Estimates for ideal, clean interfaces

ML-predicted r2SCAN+rVV10 run on film of Sr2Si(100) on TbN(100) finished: work of separation W_sep = 0.76 J/m2
ML-predicted r2SCAN+rVV10 run on film of Sr2SnS4(010) on LiZnP(110) finished: work of separation W_sep = 0.84 J/m2
ML-predicted r2SCAN+rVV10 run on Fm-3m Rh2P(111) on P-6m2 WC(11-20) finished: work of separation W_sep = 3.61 J/m2
ML-predicted r2SCAN+rVV10 run on film of TiIr3(111) on SrHg(111) finished: work of separation W_sep = 2.55 J/m2
ML-predicted r2SCAN+rVV10 run on film of IrO2(110) on YH2(111) finished: work of separation W_sep = 4.52 J/m2
ML-predicted r2SCAN+rVV10 run on film of BaO(100) on IrP3(100) finished: work of separation W_sep = 1.21 J/m2
ML-predicted r2SCAN+rVV10 run on film of MgAl2C2(0001) on rhombohedral InSe(0001) finished: work of separation W_sep = 0.39 J/m2
ML-predicted r2SCAN+rVV10 run on film of Fe(110) on ZrAl3(001) finished: work of separation W_sep = 3.85 J/m2
ML-predicted r2SCAN+rVV10 run on film of Rh(100) on KI(110) (remark: this method failed a lab check: work of separation) finished: work of separation W_sep = 0.84 J/m2
ML-predicted r2SCAN+rVV10 run on P63/mmc Zr(0001) on Fm-3m NaCl(110) (remark: this method failed a lab check: work of separation) finished: work of separation W_sep = 0.76 J/m2
ML-predicted r2SCAN+rVV10 run on K(110) on FeSi-structured CoSi(110) (remark: this method has passed no lab check, and failed one on pairs that react) finished: work of separation W_sep = 1.3 J/m2
ML-predicted r2SCAN+rVV10 run on P63mc Ru7B3(0001) on Fd-3m Si(111) (remark: this method failed a lab check: work of separation) finished: work of separation W_sep = 4.61 J/m2
ML-predicted r2SCAN+rVV10 run on film of TmMg(100) on Ba2ZrO4(001) (remark: this method failed a lab check: work of separation) finished: work of separation W_sep = 1.44 J/m2
ML-predicted r2SCAN+rVV10 run on Fm-3m PaAs(100) on P63/mmc NiSb(10-11) finished: work of separation W_sep = 2.21 J/m2
ML-predicted r2SCAN+rVV10 run on film of LaAsTe(001) on NdS2(010) finished: work of separation W_sep = 1.12 J/m2
ML-predicted r2SCAN+rVV10 run on film of YP(100) on SrRuO3(010) finished: work of separation W_sep = 3.3 J/m2